| crystal | space group | functional | ω_p,min [eV] |
|---|---|---|---|
| YPd2Au3 | Imm2 | ML-r²SCAN | 3.0 |
| indium(II) sulfide | I4/mcm | ML-r2SCAN+rVV10 | 0.4 |